Surrogate-model predictions

surrogate r²SCAN+rVV10 predicts that Fm-3m Ir(111) on P-1 Mg2V2O7(010) (remark: this method failed a lab check: work of separation) has a work of separation (WoS) of 1.1 J m⁻².

surrogate r²SCAN+rVV10 gives Au (001) on MoSi-terminated A15-type Mo3Si (001) (remark: this method has passed no lab check, and failed one on pairs that react) an interfacial cleavage energy of 2.93 J m⁻².

surrogate r²SCAN+rVV10 predicts that orthorhombic CrB (010) covered by hexagonal C (0001) has a work of separation (WoS) of 1.44 J m⁻².

surrogate r²SCAN+rVV10 gives cubic VH2 (111) covered by bct In (101) a work of separation (WoS) of 1.23 J m⁻².

surrogate r²SCAN+rVV10 gives tetragonal AuI (001) covered by tetragonal CoSn2 (101) (remark: this method failed a lab check: work of separation) a work of separation (WoS) of 0.28 J m⁻².

surrogate r²SCAN+rVV10 gives NaCl-type InTe (100) covered by CsCl-type VTc (110) a work of separation (WoS) of 2.31 J m⁻².

surrogate r²SCAN+rVV10 gives rhombohedral Ga2O3 (01-12) covered by hexagonal MoP (0001) (remark: this method failed a lab check: work of separation) a work of separation (WoS) of 2.93 J m⁻².

surrogate r²SCAN+rVV10 gives CoAl (110) on orthorhombic perovskite-type LaGaO3 (100) (remark: this method failed a lab check: a work of adhesion's change between two substrates) an interfacial cleavage energy of 1.67 J m⁻².

surrogate r²SCAN+rVV10 predicts that CuZn (110) on Sn-terminated orthorhombic perovskite-type SrSnO3 (010) (remark: this method failed a lab check: a work of adhesion's change between two substrates) has an interfacial cleavage energy of 1.56 J m⁻².

surrogate r²SCAN+rVV10 gives Pm-3m FeNi3(100) on P-4m2 Ga2AsP(001) [zincblende (100)] (remark: this method failed a lab check: work of separation) a work of separation (WoS) of 3.29 J m⁻².

surrogate r²SCAN+rVV10 gives rhombohedral BaNiF6 (10-10) covered by tetragonal K2PdCl4 (001) a work of separation (WoS) of 0.6 J m⁻².

surrogate r²SCAN+rVV10 predicts that tetragonal CoSn2 (110) covered by B2 NdZn (111) has a work of separation (WoS) of 2.83 J m⁻².